Machine-learning estimates for possibly hypothetical materials (not first-principles results):

La3Ga6GeCO7 [I4/mmm]
functional: ML-r2SCAN meta-GGA
shear modulus: 51 GPa

a-Se0.7Ge0.13Si0.1As0.07
functional: an ML model of a learned potential
mass density: 3.68 g/cm^3